This document contains no calculations or measurements, only machine-learned estimates of what each named method would give. Some random noise has been added.

Using surrogate HSE06, we find that the E_b for neutral pair from neutral constituents (energy released on pairing) for substitutional In paired with substitutional W in diamond-cubic germanium is 0.12 eV.
At the surrogate HSE06 level, the binding energy (positive if they attract) (between neutral defects) for the Bᵢ–Oᵢ center in ZnTe is about 4.4 eV.
With the surrogate HSE06 functional, the interstitial-to-cluster binding energy for Ge containing one Pd atom in an interstitial position attached to the vacancy-dopant cluster MgV (remark: all defects neutral) works out to 2.1 eV.
The surrogate HSE06 result for the association energy (neutral defects, positive = bound) of the zirconium–barium complex (Zr_Si–Ba_Ge) in zinc-blende Si0.5Ge0.5 (long-range-ordered alloy) is 2.6 eV.
Surrogate HSE06 binding energy E_b for neutral defects (energy cost of separating the pair) for Be on Si's site next to P on C's site in 4H-SiC (P63mc): 4.2 eV.
At the surrogate HSE06 level, the incremental interstitial binding energy for the Cu interstitial trapped by the dopant-decorated vacancy N2V in diamond-cubic germanium (Fd-3m) (remark: all defects neutral) is 2.82 eV.
Surrogate r2SCAN+rVV10 puts the relaxed separation work for an overlayer of Na(110) on TaN(001) (rock salt structure) with an amount of B equivalent to 0.56 ML at the buried interface (remark: this method has passed no lab check, and failed one on pairs that react) at about 1.5 J/m².
The surrogate HSE06 result for the Eb for neutral pair from neutral constituents (positive means attraction) of a Pt–W defect pair (Pt_Si–W_Si) in hafnon (HfSiO₄) is 2.18 eV.
With exchange and correlation described by surrogate HSE06, the binding energy (positive if they attract) (between neutral defects) for a pair made of a B interstitial and a Cr substitutional on Ga in zinc-blende gallium antimonide is 1.6 eV.
The minimum segregation energy (interface minus semiconductor interior, at the most favourable site) obtained with surrogate r2SCAN for a single Te atom replacing Si at an interface site in the Mo3Ge/Si(111) stack (remark: an idealized interface) is -1.56 eV.
Here the segregation energy per atom (most stable interface position minus a position inside the semiconductor) for the N interstitial at the boundary between Si(111) and a film of Mo3Si (remark: an idealized interface) is given by surrogate r2SCAN as 0.1 eV.
The surrogate r2SCAN segregation energy for a single Al interstitial sitting between the RuZn3 film and the Si(001) surface (remark: an idealized interface) is -2.0 eV.
Based on surrogate r2SCAN, the impurity-modified work of separation for a film of Pt3Sn(111) on V-terminated VB2(0001) (aluminium diboride type) with 12.0 N atoms per square nanometre at the interface (remark: not checked against measurements) is estimated at 1.4 J/m².
For a vacancy whose nearest neighbours include three N and one Mg in diamond-cubic germanium, the total binding energy (energy released on assembling the neutral cluster from isolated neutral defects) at the surrogate HSE06 level of theory is about 5.52 eV.
For a vacancy with three Bi and one S on neighbouring lattice sites in diamond cubic silicon (Fd-3m), the total binding energy (neutral cluster relative to all its separate neutral parts, positive if bound) at the surrogate HSE06 level of theory is 7.9 eV.
With exchange and correlation described by surrogate r2SCAN, the relaxed work of separation (cost per unit area of detaching the film, with the impurity on the more favourable face) for B-terminated TaB2(0001) (aluminium diboride type) covered first with Ti at 1/4 monolayer coverage and then with Ag(111) (remark: not checked against measurements) is 2.06 J/m².
Using surrogate HSE06, we find that the overall binding energy for a complex of one vacancy and one Ga and two Sn on adjoining lattice sites in diamond-cubic Ge (Fd-3m) (remark: all defects neutral) is 2.0 eV.
The surrogate r2SCAN number for the interface segregation energy (referenced to the dopant inside the semiconductor, negative if the best interface site attracts it) of the Ta interstitial at the EuSi2 (ThSi2 type)/Si(110) interface (remark: an idealized interface) is -3.2 eV.
